compound & space group & theory & static ε$_{r}$ \\
\hline
Ag$_{2}$ZrS$_{3}$ & Cc, No. 9 & ML-r²SCAN & 19.7 \\